Rough figures, taken from calculations and perturbed at random.

With exchange and correlation described by approximate r2SCAN, the Em (3D, upper bound) for diffusion of cobalt-site silicon via cobalt vacancies in hcp Co (P6_3/mmc) is about 1.06 eV.
The upper limit of the migration energy within the (0 1 0) plane that approximate r2SCAN assigns to Na migration by the interstitial mechanism in HfZrO4 (Pc, ordered ferroelectric, charge +1) is 2.51 eV.
The Em (3D, upper bound) for diffusion of nickel-site tin via nickel vacancies in orthorhombic NiSi (Pnma), according to approximate r2SCAN, is 3.35 eV.
In the approximate r2SCAN description of silver hopping between interstitial positions in polar orthorhombic HfO2 (Pca2_1, neutral charge state, unpaired electrons: 1), the upper limit of the migration energy within the (0 1 0) plane is 1.20 eV.
If you need the Em (3D, upper bound) for Cr migration by the interstitial mechanism in TiO2 (P42/mnm, rutile, charge +3, unpaired electrons: 3) (remark: By the program's test, r2SCAN's top is a crossing of two electronic states, and not a smooth saddle), approximate r2SCAN gives about 2.09 eV.
The upper limit of the migration energy within the (0 1 0) plane for diffusion of hafnium-site strontium via hafnium vacancies in polar orthorhombic HfO2 (Pca2_1, 6- charge state), according to approximate r2SCAN, is about 2.94 eV.
In this work, the Em (3D, upper bound) for titanium hopping between interstitial positions in 4H-SiC (P6_3mc, 2+ charge state, unpaired electrons: 2) at the approximate r2SCAN level is 4.50 eV.
The approximate r2SCAN prediction for the Em (3D, upper bound) of chlorine hopping between interstitial positions in 4H-SiC (P6_3mc, 1+ charge state) is about 2.42 eV.
Here the upper limit of the migration energy within the (2 0 -1) plane for Cu migration by the interstitial mechanism in Ga2O3 (C2/m, β-phase, charge +1) is given by approximate r2SCAN as 1.3 eV.
The approximate r2SCAN data give the Em (3D, upper bound) for diffusion of oxygen-site sulfur via oxygen vacancies in wurtzite ZnO (P6_3mc, 2+ charge state) as about 1.61 eV.
For the Em (3D, upper bound) for vanadium migration by the interstitial mechanism in GeO2 (P42/mnm, rutile, charge +2, unpaired electrons: 3), the approximate r2SCAN value is about 1.36 eV.
As for silicon hopping between interstitial positions in rutile GeO2 (P4_2/mnm, 2+ charge state) (remark: At the lowest form or the saddle a carrier is only weakly bound, and spreads over much of the supercell), the Em (3D, upper bound) with approximate r2SCAN comes out at 1.92 eV.
[approximate r2SCAN] The Em (3D, upper bound) for gallium hopping between interstitial positions in monoclinic ZrO2 (P2_1/c, 3+ charge state) is 2.31 eV.
The approximate r2SCAN functional places the Em (3D, upper bound) for chlorine hopping between interstitial positions in tetragonal SnO (P4/nmm, 1+ charge state) at 2.83 eV.
